Machine-learning estimates, not calculations

## monoclinic hafnium dioxide [P2₁/c], Lu_{Hf}-Sn_{Hf}
ML-HSE06 results
binding energy (positive if they attract) (Fermi level at mid-gap): 0.06 eV